Machine-learning estimates, not calculations

P6/mmm TaB2(10-11) on R-3m CuGaO2(01-12) by surrogate r²SCAN+rVV10 (remark: this method failed a lab check: work of separation) → interfacial work of separation 1.18 J/m2
tetragonal CdSnAs2 (110) with a fcc Pt (110) overlayer by surrogate r²SCAN+rVV10 (remark: this method failed a lab check: work of separation) → interfacial work of separation 2.99 J/m2
cubic Ag2O (100) with an orthorhombic KAs (001) overlayer by surrogate r²SCAN+rVV10 → interfacial work of separation 1.45 J/m2
orthorhombic PtGe2 (010) with a cubic FeCo (110) overlayer by surrogate r²SCAN+rVV10 → interfacial work of separation 2.89 J/m2
orthorhombic CoB (110) with a cubic LaPt2 (100) overlayer by surrogate r²SCAN+rVV10 → interfacial work of separation 3.13 J/m2
cubic AgSbF6 (100) with a cubic HoTe (100) overlayer by surrogate r²SCAN+rVV10 (remark: this method failed a lab check: work of separation) → interfacial work of separation 2.29 J/m2
cubic Rb2SnCl6 (110) with a cubic TiRu (100) overlayer by surrogate r²SCAN+rVV10 (remark: this method failed a lab check: work of separation) → interfacial work of separation 1.89 J/m2
cubic CsBr (100) with a tetragonal NbPd3 (001) overlayer by surrogate r²SCAN+rVV10 (remark: this method failed a lab check: work of separation) → interfacial work of separation 0.64 J/m2
rhombohedral CdCN2 (11-20) with a cubic Fe (110) overlayer by surrogate r²SCAN+rVV10 (remark: this method failed a lab check: work of separation) → interfacial work of separation 1.65 J/m2
rhombohedral Al2O3 (01-12) with a tetragonal Nb5Se4 (110) overlayer by surrogate r²SCAN+rVV10 (remark: this method failed a lab check: work of separation) → interfacial work of separation 0.85 J/m2
cubic CoSi2 (111) with a hexagonal NbN (10-10) overlayer by surrogate r²SCAN+rVV10 → interfacial work of separation 1.94 J/m2
orthorhombic Ag3AsS4 (010) with an antifluorite Ir2P (111) overlayer by surrogate r²SCAN+rVV10 (remark: this method failed a lab check: work of separation) → interfacial work of separation 1.62 J/m2
P4/nmm Bi2OS2(001) on Fm-3m CaO(100) by surrogate r²SCAN+rVV10 → interfacial work of separation 0.42 J/m2
Pm-3m HoMg(100) on P63mc MoN(10-10) by surrogate r²SCAN+rVV10 → interfacial work of separation 3.48 J/m2
F-43m AlAs(110) on Cmm2 V2MoO8(010) by surrogate r²SCAN+rVV10 → interfacial work of separation 1.45 J/m2
orthorhombic CaAg (010) with an anti-ThCr2Si2-type Gd2BiO2 (001) overlayer by surrogate r²SCAN+rVV10 → interfacial work of separation 2 J/m2
cubic TiW (100) [bcc (100)] with a C15 NdMg2 (111) overlayer by surrogate r²SCAN+rVV10 → interfacial work of separation 2.63 J/m2
Sr(001) on C(0001) (graphite structure) by surrogate r²SCAN+rVV10 (remark: this method failed its lab check) → interfacial work of separation 0.68 J/m2
cubic LaRu2 (111) with a cubic HoTl (111) overlayer by surrogate r²SCAN+rVV10 → interfacial work of separation 2.84 J/m2
AlB2-type ThNi2 (0001) with a hexagonal Ta3AlC2 (0001) overlayer by surrogate r²SCAN+rVV10 → interfacial work of separation 5.03 J/m2
rhombohedral BaSnF6 (11-20) with a CsCl-type PrHg (110) overlayer by surrogate r²SCAN+rVV10 (remark: this method failed a lab check: work of separation) → interfacial work of separation 1.54 J/m2
P6/mmm YCu5(10-10) on P42/n Nb3Si(100) by surrogate r²SCAN+rVV10 → interfacial work of separation 3.23 J/m2
CsCl-type NdCd (110) with a trigonal Sb2Te (0001) overlayer by surrogate r²SCAN+rVV10 → interfacial work of separation 1.4 J/m2
orthorhombic V6Si5 (110) with a C15 MgCu2 (111) overlayer by surrogate r²SCAN+rVV10 → interfacial work of separation 3.26 J/m2
orthorhombic Sr2In2O5 (100) with a fcc Pt (100) overlayer by surrogate r²SCAN+rVV10 (remark: this method failed a lab check: work of separation) → interfacial work of separation 2.14 J/m2
orthorhombic Co2Si (001) with a tetragonal ZrS (001) overlayer by surrogate r²SCAN+rVV10 → interfacial work of separation 2.39 J/m2
rhombohedral RbDyO2 (10-14) with a rhombohedral Bi (01-15) overlayer by surrogate r²SCAN+rVV10 (remark: this method failed a lab check: work of separation) → interfacial work of separation 0.45 J/m2
chalcopyrite CaGeN2 (001) with an orthorhombic Gd3NbO7 (010) overlayer by surrogate r²SCAN+rVV10 → interfacial work of separation 1.59 J/m2
tetragonal TiAl (110) with a tetragonal CuAl2 (110) overlayer by surrogate r²SCAN+rVV10 → interfacial work of separation 2.82 J/m2
Y(0001) on VC(001) (rock salt structure) by surrogate r²SCAN+rVV10 (remark: this method has passed no lab check, and failed one on pairs that react) → interfacial work of separation 2.86 J/m2
film of Ni (001) on Li2O (110) by surrogate r²SCAN+rVV10 (remark: this method failed a lab check: a work of adhesion's change between two substrates) → interfacial work of separation 1.42 J/m2
monoclinic Nb6C5 (11-1) with an α-Ti3SiC2 (0001) overlayer by surrogate r²SCAN+rVV10 → interfacial work of separation 4.05 J/m2